Rough figures, taken from calculations and perturbed at random.

With approximate r2SCAN meta-GGA, the 3D migration energy barrier E_m for Ge migration by the interstitial mechanism in MgO (Fm-3m, rock-salt, charge +2) is 1.9 eV.
The approximate PBE0 value of the E(4+/2+) - E_VBM for Cl on O's site next to Nb on Zr's site in monoclinic ZrO2 (P21/c) is 1.3 eV.
Entry for La_i diffusion in cubic Y2O3 (yttrium oxide) (Ia-3, bixbyite, triply positive): approximate r2SCAN meta-GGA 3D migration energy barrier E_m = 1.78 eV.
Using approximate HSE06 hybrid DFT, we find that the highest saddle-point energy for solute jumps for In-vacancy-assisted migration of In-site Ge in cubic In2O3 (indium oxide) (Ia-3, bixbyite, doubly negative) is about 1.7 eV.
We report the approximate r2SCAN meta-GGA complex binding energy (C_O[2-] + C_O[2+] ⇌ (C_O–C_O)[0], isolated defects minus complex) for C incorporated on the O sublattice adjacent to C incorporated on the O sublattice in monoclinic ZrO2 (P2_1/c) (remark: a level of C_O–C_O may be missing) as 4.8 eV.
What does approximate r²SCAN+rVV10 give for the work of interfacial separation of a film of P-Ti3AlC(110) on trigonal CaMg2Sb2(0001) (remark: this method failed a lab check: work of separation)? about 2.31 J/m^2.
The approximate r²SCAN+rVV10 with HSE06 band edges Schottky barrier Φ_n for FeSi-type PdGa(100) on top of cubic Lu2Ti2O7(100) (remark: this method failed a lab check: a barrier's change between two metals on one substrate) is about 0.93 eV.
Note on La incorporated on the Hf sublattice adjacent to Sc incorporated on the Hf sublattice in monoclinic HfZrO4 (hafnium zirconium oxide) (Pc, an ordered alloy): complex binding energy (La_Hf[-] + Sc_Hf[-] ⇌ (La_Hf–Sc_Hf)[2-], isolated defects minus complex) with approximate PBE0 is 0.1 eV.
For C incorporated on the B sublattice adjacent to O incorporated on the N sublattice in h-BN, approximate HSE06 hybrid DFT gives the E_CBM - E(-/2-) as 0.34 eV.
The approximate r2SCAN meta-GGA result for the barrier to migration along the (0 0 1) plane of Ge_i diffusion in hexagonal WSe2 (tungsten selenide) (P6_3/mmc, bulk 2H, doubly positive) (remark: r2SCAN's barrier changed by -0.14 eV from the smaller supercell to the larger, so it may not be converged in the cell's size) is 0.52 eV.
The approximate HSE06 hybrid DFT prediction for the 3D migration energy barrier E_m of K_i diffusion in cubic In2O3 (indium oxide) (Ia-3, bixbyite, singly positive) is 1.99 eV.
The approximate r²SCAN with HSE06 band edges number for the Schottky barrier Φ_p of the LaSi–Si(110) interface, with interfacial Pd (remark: this method failed its lab check) is 0.7 eV.
For the metastable E(+/0) - E_VBM of B on C's site next to F on C's site in 4H-SiC (P63mc), approximate HSE06 hybrid DFT yields about 1.2 eV.
Estimated interface segregation energy with respect to a bulk-like site in Si0.75Ge0.25 for Sb in place of Ge or Si at the interface of Si0.75Ge0.25 on Si(110) (0.6×10¹⁴ per cm²) (remark: the alloy is an ordered stand-in) (approximate r2SCAN meta-GGA): about 0.09 eV.
